compound; space group; theory; ρ(300 K) [μΩ·cm]
Ta6As5; C2/m; ML-DFT-r2SCAN; 80